Mo4WSn (space group C2/m) by ML-r2SCAN => real part of the relative permittivity at 633 nm 9.4
Cr3CoO (space group Cmcm) by ML-r2SCAN => real part of the relative permittivity at 633 nm 5.7
Ru2Ni2La (space group No. 139) by ML-r2SCAN => real part of the relative permittivity at 633 nm -3.2
Zr7Sn (space group Cmmm) by ML-r2SCAN => real part of the relative permittivity at 633 nm -3.2
Cu3NiLa3 (space group No. 44) by ML-r2SCAN => real part of the relative permittivity at 633 nm -7.3
ZrRh8 (space group No. 63) by ML-r2SCAN => real part of the relative permittivity at 633 nm -22.7
Pt3Ir3Sc2 (space group No. 47) by ML-r2SCAN => real part of the relative permittivity at 633 nm -0.3
BaY4Au5 (space group P4/mmm) by ML-r2SCAN => real part of the relative permittivity at 633 nm -3.5
In2AlMg6Ho2Y9 (space group No. 123) by ML-r2SCAN => real part of the relative permittivity at 633 nm -2.6
IrFe4Ta5 (space group No. 123) by ML-r2SCAN => real part of the relative permittivity at 633 nm 2.8
Ni4FeLa (space group No. 187) by ML-r2SCAN => real part of the relative permittivity at 633 nm -5.8
AlAgCa2 (space group No. 160) by ML-r2SCAN+rVV10 => real part of the relative permittivity at 633 nm -10.0
Ca6Cu6B6Os4F9 (space group No. 5) by ML-r2SCAN => real part of the relative permittivity at 633 nm 7.1
Nb2Ge2Ni (space group No. 139) by ML-r2SCAN => real part of the relative permittivity at 633 nm 4.0
ZnMo2 (space group No. 11) by ML-r2SCAN => real part of the relative permittivity at 633 nm 9.3
AuPtHf (space group No. 107) by ML-r2SCAN => real part of the relative permittivity at 633 nm 13.1
GaScCa (space group No. 148) by ML-r2SCAN => real part of the relative permittivity at 633 nm -0.5
AuNiZn4ZrY4 (space group No. 123) by ML-r2SCAN => real part of the relative permittivity at 633 nm -1.1
Ag2Rh7La3 (space group No. 166) by ML-r2SCAN => real part of the relative permittivity at 633 nm -7.7
ZrCo4Al (space group F-43m) by ML-r2SCAN => real part of the relative permittivity at 633 nm -3.0
PdGaTa6Sr2 (space group No. 12) by ML-r2SCAN => real part of the relative permittivity at 633 nm 0.5
Sn4Ni2Ca3 (space group No. 12) by ML-r2SCAN => real part of the relative permittivity at 633 nm 1.5
Ru5Hf2Ge (space group No. 55) by ML-r2SCAN => real part of the relative permittivity at 633 nm 6.4
ZnHf2P5 (space group No. 55) by ML-r2SCAN => real part of the relative permittivity at 633 nm 8.5